Machine-learning estimates, not calculations

Formula; Space group; System; Functional; Remark; Result
SiC; P6₃mc, no. 186; vanadium interstitial migration, 4H, singly positive; estimated DFT-HSE06; -; migration barrier 3.17 eV
Si; Fd-3m; C migration by the interstitial mechanism, diamond-cubic, charge +2; ML-DFT-HSE06; -; migration barrier 0.91 eV
monoclinic HfO2; P21/c; Ti on Hf's site next to interstitial Mn; surrogate DFT-HSE06; -; binding energy E_b (energy cost of separating the pair) for Ti_Hf⁰ + Mnᵢ⁺² -> (Ti_Hf-Mnᵢ)⁺² 0.52 eV
MgO; -; substitutional carbon on the oxygen site adjacent to substitutional titanium on the magnesium site; ML-predicted DFT-HSE06; shallow levels aren't counted; transition level (+6/+4) below E_c 5.73 eV
α-quartz SiO₂; -; substitutional tin on the silicon site adjacent to nitrogen at an interstitial site; surrogate DFT-HSE06; shallow levels aren't counted; acceptor level (0/−1) above E_v 3.64 eV
monoclinic Ga₂O₃; -; potassium at an interstitial site adjacent to interstitial oxygen; ML-DFT-HSE06; -; binding energy E_b (energy cost of separating the pair) for Kᵢ⁺¹ + Oᵢ⁻² -> (Kᵢ-Oᵢ)⁻¹ 1.57 eV
GaN; -; substitutional yttrium on the gallium site adjacent to interstitial gallium; ML-DFT-HSE06; -; binding energy E_b (energy cost of separating the pair) for Y_Ga⁰ + Gaᵢ⁺¹ -> (Y_Ga-Gaᵢ)⁺¹ 0.36 eV
InGaZnO₄; P2/m, no. 10; substitutional rhenium on the gallium site adjacent to substitutional tungsten on the zinc site, ordered mixed crystal; estimated DFT-HSE06; shallow levels aren't counted; double donor level (+2/+1) above E_v 2.68 eV
InP; -; substitutional carbon on the phosphorus site adjacent to substitutional niobium on the indium site; ML-estimated DFT-HSE06; -; binding energy E_b (energy cost of separating the pair) for C_P⁻¹ + Nb_In⁺¹ -> (C_P-Nb_In)⁰ 0.46 eV
SrTiO3; I4/mcm; F migration by the vacancy mechanism, tetragonal, on O's site, paired with a vacancy of O, charge +1; estimated DFT-r2SCAN; -; migration barrier 1.86 eV
Al₂O₃; R3̄c, no. 167; cobalt interstitial migration, corundum, doubly positive; surrogate DFT-r2SCAN; -; migration barrier 3.17 eV
HfSiO₄; I4₁/amd, no. 141; substitutional lanthanum on the hafnium site adjacent to substitutional sulfur on the oxygen site; ML-estimated DFT-HSE06; -; binding energy E_b (energy cost of separating the pair) for La_Hf⁻¹ + S_O⁻² -> (La_Hf-S_O)⁻³ -0.29 eV
h-BN; P63/mmc; Fe on B's site next to O on N's site; estimated DFT-HSE06; shallow levels aren't counted; donor level (+1/0) below E_c 3.98 eV
bixbyite In2O3; Ia-3; Hf on In's site next to interstitial K; ML-DFT-HSE06; -; binding energy E_b (energy cost of separating the pair) for neutral defects -0.29 eV
AlN; -; substitutional arsenic on the nitrogen site adjacent to substitutional tin on the aluminum site; ML-predicted DFT-HSE06; shallow levels aren't counted; double donor level (+2/+1) above E_v 0.59 eV
ZnO; -; substitutional nitrogen on the oxygen site adjacent to an oxygen antisite on the zinc site; estimated DFT-HSE06; shallow levels aren't counted; double donor level (+2/+1) below E_c 1.91 eV